Estimates, from a fitted model

Columns: ML-estimated band gap [eV]; ML-estimated bulk modulus B [GPa]; ML-estimated T_m [kelvin]; ML-estimated enthalpy of formation ΔH_f [eV/atom]
Zn4GeS6 (Cc), 3.11 56 1443 -0.9
Mg2.4Zn0.6Sb2, 0.67 41.0 1189 -0.43
Bi4.97Sb0.03BrO7, 2.82 40.8 1144 -1.2
SrSb0.1Nb0.9O2N, 2.02 144 1724 -2.5
AgTeF5, 4.78 21.7 525 -1.9
B2Sr2S5, 3.54 36.0 1153 -1.4
Zn0.08Hg0.92S, 1.31 51 989 -0.31
TlSbP2S6, 2.30 20.2 782 -0.38